Rough figures, taken from calculations and perturbed at random.

If you need the max. ETS over solute jumps for diffusion of Si-site Se via Si vacancies in 3C-silicon carbide (neutral charge state, unpaired electrons: 2) (remark: In r2SCAN the search met a form with two or more host atoms on other elements' sites, 1.6 eV under the path's top), approximate hybrid DFT (HSE06) gives 0.59 eV.
Modelling diffusion of C-site N via C vacancies in diamond-cubic carbon (neutral charge state, unpaired electrons: 1) with approximate hybrid DFT (HSE06), one finds that the max. ETS over solute jumps is 4.7 eV.
The max. ETS over solute jumps for diffusion of Ni-site Pt via Ni vacancies in orthorhombic nickel monosilicide, according to approximate DFT (r2SCAN), is about 2.99 eV.
When diffusion of Ag-site Mo via Ag vacancies in silver is treated with approximate DFT (r2SCAN), the max. ETS over solute jumps is about 0.95 eV.
System: diffusion of Al-site W via Al vacancies in aluminum; functional: approximate DFT (r2SCAN); max. ETS over solute jumps: 3.0 eV.
Within the approximate DFT (r2SCAN) approximation, the max. ETS over solute jumps for diffusion of Rh-site Nb via Rh vacancies in rhodium takes the value 1.1 eV.
For the max. ETS over solute jumps for diffusion of La-site Si via La vacancies in hexagonal lanthanum oxide (2- charge state) (remark: The lowest form's or the saddle's largest moves, in the smaller cell and then in HSE06, add up to over 0.8 Å, so HSE06's value is less sure), the approximate hybrid DFT (HSE06) value is about 2.3 eV.
Approximate DFT (r2SCAN) max. ETS over solute jumps for diffusion of Al-site Be via Al vacancies in corundum alumina (4- charge state) (remark: The guest and the vacancy have formal charges of one sign, so they may repel, and be kept together only by the definition): about 1.12 eV.
For reference, the approximate DFT (r2SCAN) max. ETS over solute jumps for Sn migration by the vacancy mechanism in MgO (Fm-3m, rock-salt, on Mg's site, paired with a vacancy of Mg, charge 0) is about 3.26 eV.
[approximate DFT (r2SCAN)] The max. ETS over solute jumps for Zn migration by the vacancy mechanism in MgO (Fm-3m, rock-salt, on Mg's site, paired with a vacancy of Mg, charge -2) (remark: 1 of the search's elastic bands or relaxations gave no result, which could hide a lower path) is 1.2 eV.
In this work, the max. ETS over solute jumps for diffusion of Ni-site Cu via Ni vacancies in nickel at the approximate DFT (r2SCAN) level is about 0.48 eV.
The approximate DFT (r2SCAN) result for the max. ETS over solute jumps of N migration by the vacancy mechanism in WSe2 (P63/mmc, bulk 2H, on Se's site, paired with a vacancy of Se, charge +1) is 3.7 eV.
Entry for diffusion of Ti-site Ga via Ti vacancies in rutile titanium dioxide (5- charge state) (remark: The guest and the vacancy have formal charges of one sign, so they may repel, and be kept together only by the definition): approximate hybrid DFT (HSE06) max. ETS over solute jumps = 1.0 eV.
